formula	symmetry	theory	max. phonon frequency [cm^-1]
TiLiNaSe3	C2/c	ML-r²SCAN+rVV10	364
Zn3Pd6W2O21	P21/m	ML-r2SCAN	819
GeOCl	Pmmn	ML-r²SCAN+U+rVV10	809
GaCoRh2	P63/mmc	ML-r2SCAN	265
Sn2Zn2Sb3P	C2	ML-r²SCAN+rVV10	327
CuSnCaO5	C2/c	ML-r²SCAN+U	756
WMgNi2O6	Fm-3m	ML-r2SCAN	849
lanthanum gallium garnet (La3Ga5O12)	Ia-3d	ML-r2SCAN	691
Ca3Al2Ge3O12	Ia-3d	ML-r2SCAN	846
CsGd(NH2)4	Cc	ML-r2SCAN	3627
AgK5Cl6	C2/m	ML-r²SCAN+rVV10	215
Tl2Te2O7	P1	ML-r2SCAN	808
Al2Se2S	R3m	ML-r²SCAN+rVV10	495
GaCuY	P-62m	ML-r2SCAN	218
LiRb2PO4	Cmc2_1	ML-r2SCAN	1094
WRh2	Fm-3m	ML-r2SCAN	243
Li2Bi2HoO4Se2	I4/mmm	ML-r²SCAN+rVV10	612
dicesium trisulfide (Cs2S3)	Cmc2_1	ML-r²SCAN+rVV10	485
Ba3SrNb2O9	P63/m	ML-r2SCAN	827
NaLiZrSe3	P21/m	ML-r2SCAN	369
Zr2InGa4	P1	ML-r2SCAN	252
Cs3Sb2AsS6	P-1	ML-r2SCAN	407
Al6La2Ba	C2/m	ML-r2SCAN	330
Y3LaN4	P2/c	ML-r2SCAN	572
ordered Hg0.5Cd0.5S	Pnma	ML-r²SCAN+rVV10	343
BaCrO4	I4_1md	ML-r²SCAN+U	1001
strontium yttrium oxide (SrY2O4)	Pnma	ML-r2SCAN	626
ScSr2F7	P2_1/c	ML-r2SCAN	538
GaS2	R-3m	ML-r²SCAN+rVV10	411
Al2Ra2O5	P4/mmm	ML-r2SCAN	793
Sc2Ba2O5	Ima2	ML-r2SCAN	726
Sr4P2O	I4/mmm	ML-r2SCAN	459